Surrogate-model predictions

beta-Si3N4, first-neighbour pair formed by the Cd_Si substitutional defect and the H interstitial / ML-HSE06 (remark: shallow levels aren't counted) / energy of the 0/-1 transition below the conduction band bottom 4.87 eV
w-AlN, Ta on the Al site beside Sc on the Al site / ML-estimated HSE06 (remark: shallow levels aren't counted) / -1/-2 charge-state transition energy above the VBM 5.46 eV
WS2, Cl(i) [+1], bulk 2H / ML-r2SCAN / kinetic barrier to long-range diffusion 0.85 eV
BN in F-43m, nearest-neighbor pair of substitutional Na on the B sublattice and Be on the B site / surrogate HSE06 / E_B (neutral) 1.48 eV
α-Al2O3 in R-3c, nearest-neighbour configuration of substitutional Fe on the Al site and the F_O substitutional defect / ML-HSE06 / binding energy associated with F_O(-1) + Fe_Al(-2) → F_O–Fe_Al(-3) 1.35 eV
monoclinic HfO2, complex of C substituting for Hf and substitutional Cd on the Hf sublattice / ML-estimated HSE06 / binding energy for E_F pinned at the conduction band's bottom -1 eV
fluorite CaF2, N-on-F substitution and the Y-on-Ca substitution on neighbouring sites / surrogate HSE06 / binding energy for E_F pinned at the conduction band's bottom 0.57 eV
4H-SiC, pair made of gallium replacing silicon and vanadium replacing silicon / estimated HSE06 hybrid DFT / binding energy ((Ga_Si-vanadium_Si) (q = -1) from Ga_Si (q = -1) + vanadium_Si (q = 0), positive means attraction) 0.13 eV